Approximate values from a learned model for known or invented materials (not first-principles results).

According to ML-DFT-r2SCAN, Cs4Te3OS2 (space group Pm, monoclinic) has an electronic permittivity by r2SCAN of 4.83.